Approximate values from a learned model for real and hypothetical materials (not simulated directly)

We ran ML-r2SCAN+rVV10 on a film of Tl₂PtCl₆ (111) on Fe₂B (101) (remark: this method failed a lab check) and found that its work of separation W_sep is 1.2 J/m2. We ran ML-r2SCAN+rVV10 on C2/c LuNbO4(22-1) on P63mc ZnO(10-10) (remark: this method failed a lab check) and found that its work of separation W_sep is 1.6 J/m2. We ran ML-r2SCAN+rVV10 on a film of RuSb₂ (010) on CoPt (101) (remark: this method failed a lab check) and found that its work of separation W_sep is 2.3 J/m2. When I4/mcm BaTe2(101) on Cc Cu2SnS3(010), fit 2 is calculated with ML-r2SCAN+rVV10 (remark: this method failed a lab check), the work of separation W_sep is 0.7 J/m2. When a film of NaTmS₂ (101̄4) on CaZrO₃ (010), fit 2 is calculated with ML-r2SCAN+rVV10 (remark: this method failed a lab check), the work of separation W_sep is 1.8 J/m2. We ran ML-r2SCAN+rVV10 on Imma BaAg2(112) on Cmcm CaPtO3(110) (remark: this method failed a lab check) and found that its work of separation W_sep is 2.7 J/m2. When a film of BaSnO₃ (100) on LaYO₃ (001) is calculated with ML-r2SCAN+rVV10 (remark: this method failed a lab check), the work of separation W_sep is 2.2 J/m2. When Pm-3n Cr3Si(100) on I-42d CuAlSe2(101) is calculated with ML-r2SCAN+rVV10 (remark: this method failed a lab check), the work of separation W_sep is 2.0 J/m2. When a film of SrTl (111) on ScVO₄ (100) is calculated with ML-r2SCAN+rVV10 (remark: this method failed a lab check), the work of separation W_sep is 1.2 J/m2. We ran ML-r2SCAN+rVV10 on a film of CsF (100) on SrY₂O₄ (001) (remark: this method failed a lab check) and found that its work of separation W_sep is 0.7 J/m2. When a film of RbNdSe₂ (101̄4) on rhombohedral Al₂O₃ (0001) is calculated with ML-r2SCAN+rVV10 (remark: this method failed a lab check), the work of separation W_sep is 1.2 J/m2. When a film of GeSb₂Te₄ (0001) on TiO₂ (100) (P4₂/mnm) is calculated with ML-r2SCAN+rVV10 (remark: this method failed a lab check), the work of separation W_sep is 0.2 J/m2. We ran ML-r2SCAN+rVV10 on a film of Nb₂O₅ (100) on Ta₃N₅ (110) (remark: this method failed a lab check) and found that its work of separation W_sep is 1.3 J/m2. We ran ML-r2SCAN+rVV10 on a film of cubic GaN (100) on WSe₂ (0001) (remark: this method failed a lab check) and found that its work of separation W_sep is 0.6 J/m2. We ran ML-r2SCAN+rVV10 on a film of Ti₅Te₄ (100) on CdTe (111)B (remark: this method failed a lab check) and found that its work of separation W_sep is 0.4 J/m2. We ran ML-r2SCAN+rVV10 on a film of Cs₂PtC₂ (101̄0) on Ge (110), fit 2 (remark: this method failed a lab check) and found that its work of separation W_sep is 0.4 J/m2. When I4/mmm Ba2PbO4(110) on P4/nmm NdOCl(001) is calculated with ML-r2SCAN+rVV10 (remark: this method failed a lab check), the work of separation W_sep is 0.7 J/m2. We ran ML-r2SCAN+rVV10 on a film of Ho (101̄1) on SrTiO₃ (110) (remark: this method failed a lab check) and found that its work of separation W_sep is 2.7 J/m2. When a film of MgF₂ (110) on YCuS₂ (001), fit 2 is calculated with ML-r2SCAN+rVV10 (remark: this method failed a lab check), the work of separation W_sep is 0.5 J/m2. We ran ML-r2SCAN+rVV10 on a film of Ag (111) on KBr (100) (remark: this method failed a lab check) and found that its work of separation W_sep is 0.4 J/m2. We ran ML-r2SCAN+rVV10 on a film of In₄Se₃ (010) on GdNbO₄ (010) (remark: this method failed a lab check) and found that its work of separation W_sep is 0.3 J/m2. We ran ML-r2SCAN+rVV10 on a film of Sm₂O₂S (011̄1) on V₂C (110) (remark: this method failed a lab check) and found that its work of separation W_sep is 2.2 J/m2. When a film of K₂PtCl₆ (110) on TiS₃ (001), fit 2 is calculated with ML-r2SCAN+rVV10 (remark: this method failed a lab check), the work of separation W_sep is 0.2 J/m2. We ran ML-r2SCAN+rVV10 on a film of SnS₂ (0001) on Cu₂GeTe₃ (121), fit 2 (remark: this method failed a lab check) and found that its work of separation W_sep is 0.2 J/m2. We ran ML-r2SCAN+rVV10 on F-43m AlAs(110) on Fd-3m MgRh2O4(100) (remark: this method failed a lab check) and found that its work of separation W_sep is 3.0 J/m2. We ran ML-r2SCAN+rVV10 on a film of Sr₂In₂O₅ (100) on Cu₃TaS₄ (100) (remark: this method failed a lab check) and found that its work of separation W_sep is 1.2 J/m2. When a film of RuGe (110) on NaScSe₂ (101̄4) (R3̄m) is calculated with ML-r2SCAN+rVV10 (remark: this method failed a lab check), the work of separation W_sep is 1.0 J/m2. We ran ML-r2SCAN+rVV10 on a film of NaCl (100) on LiO (101̄0) (remark: this method failed a lab check) and found that its work of separation W_sep is 0.3 J/m2. When a film of CsO (011) on HfMo₂ (111) is calculated with ML-r2SCAN+rVV10 (remark: this method failed a lab check), the work of separation W_sep is 0.9 J/m2. We ran ML-r2SCAN+rVV10 on a film of Cu₂CdGeSe₄ (103) on FeSn (0001) (remark: this method failed a lab check) and found that its work of separation W_sep is 1.8 J/m2. When a film of rhombohedral Ga₂O₃ (0001) on SiS₂ (010) is calculated with ML-r2SCAN+rVV10 (remark: this method failed a lab check), the work of separation W_sep is 0.4 J/m2. When a film of NbAs (001) on WSe₂ (0001) is calculated with ML-r2SCAN+rVV10 (remark: this method failed a lab check), the work of separation W_sep is 1.5 J/m2.